Note: every value here is a machine-learned estimate of the named method's result; none was calculated or measured. Some random noise has been added.

For Cu (111) bonded to CaO (001) with 2.5e14 atoms/cm² of F in between (remark: this method failed a lab check: a work of adhesion's change between two substrates), the relaxed work of separation (impurity left on the energetically preferred surface) at the ML-r²SCAN+rVV10 level of theory is 1.0 J m-2.
If you need the interfacial work of separation (both surfaces relaxed, impurity retained by the one that binds it more strongly) for the Pt (111)/YOF (0001) stack with 12.7 atoms of B per square nanometre between the layers (remark: this method failed a lab check: a work of adhesion's change between two substrates), ML-r²SCAN+rVV10 gives 0.77 J m-2.
This section concerns a film of Ba (110) on TaN-terminated Ta$_2$N (10$\bar{1}$1) with B impurities at 7.1e14 cm⁻² at the interface (remark: not checked against measurements), whose work of separation in ML-r2SCAN meta-GGA is 1.8 J m-2.
For the impurity-modified work of separation of NaCl (001) covered first with 3.9e14 Cl atoms per square centimetre and then with TiN (001) (remark: this method failed a lab check: a work of adhesion's change between two substrates), ML-r²SCAN+rVV10 yields 0.30 J m-2.
Next is In (101) in contact with La-terminated La$_2$SiO$_5$ (010) across an interface containing N at an areal density of 11.3 nm^-2 (remark: this method failed a lab check: a work of adhesion's change between two substrates), where ML-r²SCAN+rVV10 puts the relaxed work of adhesion at about 0.42 J m-2.
Evaluating the relaxed work of separation (cost per unit area of detaching the film, with the impurity on the more favourable face) for TaB (111) coated with Na (110), with 1.1e15 H atoms per square centimetre at the boundary (remark: not checked against measurements) with ML-r2SCAN meta-GGA gives about 1.23 J m-2.
